According to ML-HSE06, tetragonal Cl6 Cu1 Hg1 K2 (I4/mmm, no. 139) has an estimated bandgap energy of 2.38 eV.

At the ML-r²SCAN+rVV10 level, a (013)-oriented surface of orthorhombic Co5 Sb1 Sc12 (Immm, no. 71) shows a surface energy γ of 1.55 J m⁻².

According to ML-r²SCAN on a learned potential's paths, Fe_i migration in tetragonal Fe1 Hf5 Zn4 (P4/mmm, no. 123) (path: the easiest) has an activation energy for migration of 0.69 eV.

According to ML-r²SCAN+rVV10 with HSE06 band edges, 1L-Bi2Te3 supported on Pd(111) (remark: this method failed a lab check) has an n-type Schottky barrier of -0.41 eV.

At the ML-r²SCAN+rVV10 level, BaF2(111) (fluorite structure) with a CoAl(110) overlayer (remark: this method failed a lab check) shows a work of interfacial separation per unit area of 0.53 J m⁻².

According to ML-r²SCAN, a-Si27.9Mg10.1Sr2.4O41.7N17.9 (remark: a learned potential made the glass) has an E_form of -2.33 eV per atom.

At the ML-r²SCAN with HSE06's shift level, amorphous Cu61Ba39 oxynitride with 52% N (remark: a learned potential made the glass; this method failed a lab check) shows an estimated Tauc-plot optical bandgap of 2.45 eV.

At the ML-r²SCAN level, tetragonal Co1 In5 Y1 (P4/mmm, no. 123) shows a ħω_p (r²SCAN) of 4.32 eV.

According to ML-r²SCAN+rVV10, WO2(100) (tugarinovite structure) with a Ga(010) overlayer (remark: this method failed a lab check) has a work of interfacial separation per unit area of 1.40 J m⁻².

At the ML-r²SCAN level, NaReO4 (P-1) (temperature: 300) shows an isotopically pure average lattice thermal conductivity at 300 K (r2SCAN, BTE) of 0.79 W/(m·K).

According to ML-r²SCAN, hexagonal Hf2 S1 (P63/mmc, no. 194) has an estimated bandgap energy of 0.00 eV.

At the ML-HSE06+D3 level, monoclinic As1 In1 S3 (P21/c, no. 14) shows an estimated bandgap energy of 2.41 eV.

According to ML-r²SCAN, trigonal Co2 Ga1 Ge4 Mn2 Pt2 (P3m1, no. 156) has a ΔHf of -0.28 eV per atom.

According to ML-r²SCAN, monoclinic Cs2 O7 U2 (C2/m, no. 12) has a hole effective mass mh* of 3.3 m0.

At the ML-r²SCAN with HSE06 band edges level, the Hf5Ga3/H-terminated diamond(111) contact (remark: this method failed a lab check) shows an n-type Schottky barrier of 4.80 eV.

According to ML-r²SCAN with HSE06's shift, non-crystalline Si0.78La0.22O1.569N0.214 (remark: a learned potential made the glass; this method failed a lab check) has an estimated Tauc-plot optical bandgap of 5.73 eV.

According to ML-r²SCAN, rhombohedral Cs1 Hg1 O3 Te1 (R-3m, no. 166) (at T = 300 K) has an isotopically pure lattice thermal conductivity of 0.75 W/(m·K).

According to ML-r²SCAN, the neutral V_O defect in tetragonal As1 O5 Ta1 (P41212, no. 92) (oxygen-rich environment) has a formation enthalpy of 2.36 eV.

At the ML-r²SCAN level, orthorhombic La3 Sb5 W6 (Pmmn, no. 59) shows a bulk modulus B of 102 GPa.

At the ML-r²SCAN+U level, CaFeF5 (P21/c) (remark: without LO-TO splitting) shows a highest-frequency Γ mode without LO–TO splitting of 602 cm^-1.

At the ML-r²SCAN level, monoclinic Ca2 O5 W1 (P21/c, no. 14) shows a high-frequency dielectric constant ε∞ (r2SCAN) of 4.20.

According to ML-r²SCAN+rVV10, tetragonal Al2 As1 P1 (I-42d, no. 122) has an isotopically pure average lattice thermal conductivity at 300 K (r2SCAN, BTE) of 52 W/(m·K).

At the ML-HSE06 level, monoclinic I2 O6 Se1 (C2/c, no. 15) shows an estimated bandgap energy of 2.93 eV.

According to ML-HSE06, a (100)-oriented surface of cubic perovskite CsSrF3 (from the bulk band edges) has a valence band maximum below the vacuum level of 7.99 eV.